Machine-learning estimates, not calculations

Ag_Si-V_Si in Si was studied in ML-estimated HSE06, where its binding energy (positive if they attract) (Fermi level at the conduction band's bottom) equals 2.84 eV. Within ML-HSE06, O_N-Zr_Al in AlN is found to have a binding energy (positive if they attract) (O_N(+1) + Zr_Al(+1) → O_N–Zr_Al(+2)) of -0.6 eV. Within surrogate HSE06, P on Si's site next to interstitial Si in α-quartz SiO2 (space group P3221) (remark: shallow levels aren't counted) is found to have a transition level above valence band (-1/-2) of 7.64 eV. Within surrogate HSE06, Mg on Ge's site next to Zn on Ge's site in rutile GeO2 (space group P42/mnm) is found to have a binding energy (positive if they attract) (Mg_Ge(-1) + Zn_Ge(-1) → Mg_Ge–Zn_Ge(-2)) of 0.56 eV. C_W-N_Se in 2H-WSe2 was studied in ML-predicted HSE06, where its binding energy (positive if they attract) (C_W(-2) + N_Se(-1) → C_W–N_Se(-3)) equals -1 eV. Within estimated HSE06, C on Hf's site next to F on O's site in monoclinic HfO2 (space group P21/c) (remark: shallow levels aren't counted) is found to have a transition level above valence band (+1/-1) of 4 eV. Sc_B-Cu_i in h-BN (space group #194) was studied in estimated HSE06 (remark: shallow levels aren't counted), where its transition level above valence band (0/-1) equals 4.56 eV. Hf_Ge-Mg_Ge in Ge was studied in ML-estimated HSE06, where its binding energy (positive if they attract) (Hf_Ge(0) + Mg_Ge(-2) + h⁺ → Hf_Ge–Mg_Ge(-1)) equals 0.29 eV.